Estimates, from a fitted model

For each compound: ML-estimated formation enthalpy [eV atom⁻¹]; ML-estimated Debye temperature Θ_D [K]; ML-estimated volume per atom [Å³/atom]; ML-estimated polycrystalline bulk modulus [gigapascals]; ML-estimated tensile modulus [GPa]
FeAs2S4 -0.31 255 21 31 45.9
Al4As6Se18 -0.44 173 27 18 25.5
CeLi4O5 -2.57 544 10.2 90 140
Sm2SeCl4 -2.52 231 25 49 58
Y4Sb2SO10 -2.93 369 14.8 100 108
K2SrZr2PbS7 -1.69 242 26 39 56
Sr10P6O25 -3.28 455 12.9 90 117
CrTe2Rh -0.39 214 21 75 91
monoclinic MoF4 (No. 14) -2.51 313 13.0 28 53
AgCr5Te8 -0.36 181 25 53 51
BiMg -0.27 159 29 35 40.3
SePt2 -0.14 219 17.5 150 112
LuK6Se4Cl -1.68 196 33 23 28.5
Al2TiBr8 -1.35 129 31 10 14.3
Zr0.92Ta0.08N0.56 -1.49 419 15.1 190 243
Gd4O3 -2.69 300 17.7 110 138
Zn3Cs2S4 -1.22 226 26 31 45.5
PbNa3KO4 -1.50 293 16.5 43 54
Ho2SiNi (Pm-3m) -0.72 280 21 80 112
Cu2SbBr4Cl5 -0.64 135 28 12 16.5
Au0.9958Ca0.0042 0.01 162 17.0 170 72
NbCsH6 -0.15 200 14.5 15 21.4
EuAl3.28Ga0.72 -0.39 335 21 60 91
NiAlBO4 -2.56 790 8.6 200 286